Surrogate-model predictions

ML-predicted r2SCAN+rVV10 predicts that Fm-3m VH2(111) on Cmc21 WP2(021) has an interfacial work of separation of 1.54 J/m^2.

ML-predicted r2SCAN+rVV10 gives Sn(100) grown on ZnAl₂O₄(111) (remark: this method failed a lab check: work of separation) an interfacial work of separation of 1.96 J/m^2.

ML-predicted r2SCAN+rVV10 gives I-42d AgAlSe2(101) on I4/m Ga2Te5(121) an interfacial work of separation of 0.52 J/m^2.

ML-predicted r2SCAN+rVV10 predicts that I4/mmm Gd2BiO2(101) on I-42d CdSnAs2(101) (remark: this method failed a lab check: work of separation) has an interfacial work of separation of 0.72 J/m^2.

ML-predicted r2SCAN+rVV10 predicts that P4/nmm BiOF(001) on I-42d ZnGeP2(100) has an interfacial work of separation of 0.61 J/m^2.

ML-predicted r2SCAN+rVV10 predicts that Pm-3m YMg(110) on I41/amd Sn(100) has an interfacial work of separation of 2.07 J/m^2.

ML-predicted r2SCAN+rVV10 gives Pd(111) grown on SrSi₆N₈(010) (remark: this method failed a lab check: work of separation) an interfacial work of separation of 2.7 J/m^2.

ML-predicted r2SCAN+rVV10 gives Pm-3m ErMg(100) on R-3c Ti2O3(0001) an interfacial work of separation of 2.81 J/m^2.

ML-predicted r2SCAN+rVV10 gives V₃Ge(100) grown on AgSbF₆(100) (remark: this method failed a lab check: work of separation) an interfacial work of separation of 2.04 J/m^2.

ML-predicted r2SCAN+rVV10 gives the B-ended W₂B(001) (CuAl2 structure)/Ru(0001) interface (remark: this method has passed no lab check, and failed one on pairs that react) an interfacial work of separation of 4.98 J/m^2.

ML-predicted r2SCAN+rVV10 gives AlB2-type YSi₂(101̄0) grown on tetragonal GeO₂(100) (remark: this method failed a lab check: work of separation) an interfacial work of separation of 1.98 J/m^2.

ML-predicted r2SCAN+rVV10 gives MoSe₂(0001) grown on RbPrSe₂(0001) an interfacial work of separation of 0.3 J/m^2.